Estimated by a model fitted to DFT

According to ML-estimated r²SCAN+rVV10, Mo₂N (001) with a RuO₂ (100) overlayer has an ideal work of separation of 3.47 J m⁻².
According to ML-estimated r²SCAN+rVV10, Tm (101̄0) with a HoTl (110) overlayer has an ideal work of separation of 2.18 J m⁻².
At the ML-estimated r²SCAN+rVV10 level, Cmcm ZrTe5(010) on R-3m KSmS2(0001) (remark: this method failed a lab check: work of separation) shows an ideal work of separation of 0.27 J m⁻².
At the ML-estimated r²SCAN+rVV10 level, a Bi (0001) coating on antifluorite-type Li₂O (111) (remark: this method failed a lab check: a work of adhesion's change between two substrates) shows an ideal work of separation of 0.27 J m⁻².
At the ML-estimated r²SCAN+rVV10 level, SrCl₂ (111) with an YPt₃ (111) overlayer (remark: this method failed a lab check: work of separation) shows an ideal work of separation of 0.52 J m⁻².
At the ML-estimated r²SCAN+rVV10 level, ThIr₅ (101̄0) with a K (110) overlayer shows an ideal work of separation of 1.67 J m⁻².
At the ML-estimated r²SCAN+rVV10 level, a W (110) coating on Ti-terminated 211 MAX-type Ti₂SC (0001) (remark: this method has passed no lab check, and failed one on pairs that react) shows an ideal work of separation of 4.99 J m⁻².
According to ML-estimated r²SCAN+rVV10, a Ba (110) coating on rock salt-type NbN (110) (remark: this method has passed no lab check, and failed one on pairs that react) has an ideal work of separation of 2.37 J m⁻².
According to ML-estimated r²SCAN+rVV10, Cr₃Si (100) with a SrTl (100) overlayer has an ideal work of separation of 2.15 J m⁻².
According to ML-estimated r²SCAN+rVV10, a La (111) coating on rock salt-type KCl (001) (remark: this method failed a lab check: a work of adhesion's change between two substrates) has an ideal work of separation of 0.43 J m⁻².
At the ML-estimated r²SCAN+rVV10 level, PrOCl (001) with a Zr₃Te (100) overlayer (remark: this method failed a lab check: work of separation) shows an ideal work of separation of 0.77 J m⁻².
According to ML-estimated r²SCAN+rVV10, ZrGe (010) with a Nb₂GaC (0001) overlayer has an ideal work of separation of 3.83 J m⁻².
According to ML-estimated r²SCAN+rVV10, TiAl₃ (001) with a HfGe₂ (010) overlayer has an ideal work of separation of 4.05 J m⁻².
According to ML-estimated r²SCAN+rVV10, CuSe₂ (010) with a Gd₂BiO₂ (101) overlayer has an ideal work of separation of 1.32 J m⁻².
According to ML-estimated r²SCAN+rVV10, a Pd (001) coating on rock salt-type HfC (110) (remark: this method has passed no lab check, and failed one on pairs that react) has an ideal work of separation of 4.46 J m⁻².
According to ML-estimated r²SCAN+rVV10, P4/mbm V3B2(100) on R-3m Pt2Te3(0001) has an ideal work of separation of 1.93 J m⁻².